Machine-learning estimates, not calculations

{"formula": "PtSe₂ (0001) [P-3m1]/Ni₅Ge₃ (100) [C2] interface", "xc": "ML-estimated r2SCAN+rVV10", "work of separation [J/m²]": 1.35}
{"formula": "Rh₂P (111) [Fm-3m]/CuSe₂ (010) [Pnnm] interface", "xc": "ML-estimated r2SCAN+rVV10", "work of separation [J/m²]": 1.53}